# Estimates from a network trained on simulations for materials that may not exist

Calculations on Rb4Ti2(AsO4)F9 [P2_1/c] with ML-DFT-r2SCAN yield an electron effective mass m* of 36 m_e.
With ML-r2SCAN+rVV10, we obtain for AgCd2GaSe2S2 [Cm] an electron effective mass m* of 0.123 m_e.
Calculations on AuInHfF6 [C2/c] with ML-DFT-r2SCAN yield an electron effective mass m* of 0.95 m_e.
Calculations on BiGaS3O9 [P2_1/c] with ML-DFT-r2SCAN yield an electron effective mass m* of 1.72 m_e.
Calculations on PbV2O2I8 [P-1] with ML-r2SCAN+rVV10 yield an electron effective mass m* of 5.0 m_e.
With ML-r2SCAN+rVV10, we obtain for Rb2Zn2Se2S [C2/m] an electron effective mass m* of 0.268 m_e.
With ML-r2SCAN, without spin-orbit coupling, over all directions, we obtain for Dy2TeS2 [Immm] an electron effective mass m* of 0.49 m_e.
Calculations on Ca12Bi4PN3 [Im-3m] with ML-HSE06 with spin-orbit coupling where it matters, over all directions yield an electron effective mass m* of 0.218 m_e.
With ML-DFT-r2SCAN, we obtain for ScIn2(BO3)3 [P2/c] an electron effective mass m* of 0.58 m_e.
Calculations on HgRb2S [R-3m] with ML-r2SCAN+rVV10 yield an electron effective mass m* of 0.50 m_e.
With ML-r2SCAN+U, we obtain for Mn15O16 [Immm] an electron effective mass m* of 0.46 m_e.
With ML-r2SCAN+rVV10, we obtain for Na4CdP2 [Pmn2_1] an electron effective mass m* of 0.158 m_e.